compound	space group	case	theory	remark	result
Ta-Al compound TaAl	P4/mmm, No. 123	-	ML-DFT-r2SCAN	-	plasma frequency 6.5 eV
yttrium molybdenum oxide Y<sub>2</sub>Mo<sub>4</sub>O<sub>15</sub>	P2<sub>1</sub>/c, No. 14	Ta dopant on a Mo site	ML-DD-RSH-CAM	further charges may be stable	transition level above valence band (0/-1) 3.2 eV
SmSF(001) (P4/nmm) on BaHBr(001) (P4/nmm)	-	-	ML-r2SCAN+rVV10	this method failed a lab check	work of separation 0.5 J/m²
Ti with Te in solid solution (800 K)	-	-	ML-DFT-r2SCAN	-	free energy of segregation to grain boundaries -0.4 eV